| Compound | Symmetry | Functional | Estimated least direct gap [eV] |
|---|---|---|---|
| tetragonal MgZn4F10 | I4/mmm | ML-DFT-HSE06 | 6.75 |
| orthorhombic Be3Te2S | Imm2 | ML-DFT-HSE06 | 2.82 |
| KW2SbO8 | P-1 | ML-DFT-r2SCAN | 3.11 |
| monoclinic HgCd2In4Se9 | C2 | ML-DFT-HSE06 | 1.50 |